glassy Zn₀.₄₄Ga₀.₃₃Sn₀.₂₃Ox by ML-r2SCAN+rVV10 (remark: a learned potential made the glass) => density 5.79 g/cc